Na2Os3O2F13 [P212121] by ML-DFT (r2SCAN) → mh* 20.6 m_e
copper cadmium germanium sulfide (Cu2CdGeS4) [I-4] by ML-DFT (r2SCAN) → mh* 0.98 m_e
FrSrBrF2 [Cm] by ML-r2SCAN+rVV10 → mh* 4.6 m_e
PbGeO4 [I4_1/a] by ML-DFT (r2SCAN) → mh* 4.5 m_e
Mg6Ga3B6Sb3S7 [P-1], carriers: holes by ML-HSE06 with spin-orbit coupling where it matters, averaged at 300 K, over all directions → average hole effective mass (HSE06) 0.37 m_e
SrCo4(TeO3)4Cl2 [C2/c] by ML-r2SCAN+U+rVV10 → mh* 10.8 m_e
Tb2NBr3 [C2/m] by ML-r2SCAN+rVV10 → mh* 2.47 m_e
GdNiB5O10 [P2_1/c] by ML-r2SCAN+U → mh* 12.6 m_e